Estimated by a model fitted to DFT

Task: estimate the ML-estimated r²SCAN+rVV10 result for rhombohedral CdCl2(0001) on top of orthorhombic KAs(001).
Answer: work per unit area to separate the interface into two free surfaces 0.28 J/m^2

Task: estimate the ML-estimated r²SCAN+rVV10 result for Pbcn Mo2C(010) on Pm-3m LuMg(111).
Answer: work per unit area to separate the interface into two free surfaces 3.98 J/m^2